Estimates for ideal, clean interfaces

Within surrogate r²SCAN+rVV10, R-3 CaSnO3(10-14) on I-42d CuGaSe2(110) is found to have a work of interfacial separation of 1.05 J/m^2.
Fm-3m Pd(111) on Pm-3m Ti3AlC(100) was studied in surrogate r²SCAN+rVV10, where its work of interfacial separation equals 4.66 J/m^2.
TbZn(110) (Pm3̄m) covered by Ti₃B₄(001) (Immm) was studied in surrogate r²SCAN+rVV10, where its work of interfacial separation equals 2.72 J/m^2.
ScNi₂(100) (Fd3̄m) covered by VIr₃(100) (Pm3̄m) was studied in surrogate r²SCAN+rVV10, where its work of interfacial separation equals 4.71 J/m^2.